Approximate values from a learned model for possibly hypothetical materials (not simulated directly):

[ML-DFT (r2SCAN)] crystalline MgMo on amorphous Al2O3 (remark: a learned potential made the glass; this method failed a lab check): effective work function of the metal on the dielectric = 3.6 eV